Machine-learning estimates, not calculations

When a pair made of a La-on-Zr substitution and the Hf vacancy (LaZr–VHf) in monoclinic HfZrO4 [Pc] (ordered alloy) is calculated with ML-estimated DFT-HSE06, the binding energy (positive if they attract) (La_Zr(0) + v_Hf(0) → La_Zr–v_Hf(0)) is 1.36 eV.
We ran ML-predicted DFT-HSE06 on a pair made of the O vacancy and Mn at an interstitial site (V_O–Mn_i) in baddeleyite (ZrO2) and found that its binding energy (positive if they attract) (v_O(+2) + Mn_i(0) → v_O–Mn_i(+2)) is 0.88 eV.
We ran estimated DFT-HSE06 on a pair made of an As-on-Ga substitution and a Mn-on-Ga substitution (AsGa–MnGa) in GaN and found that its binding energy (positive if they attract) (As_Ga(0) + Mn_Ga(-1) → As_Ga–Mn_Ga(-1)) is 0.29 eV.
When a pair made of a Sn-on-Al substitution and K at an interstitial site (Sn_Al–K_i) in alpha-Al2O3 [R-3c] is calculated with estimated DFT-HSE06, the binding energy (positive if they attract) (Sn_Al(+1) + K_i(+1) → Sn_Al–K_i(+2)) is -0.32 eV.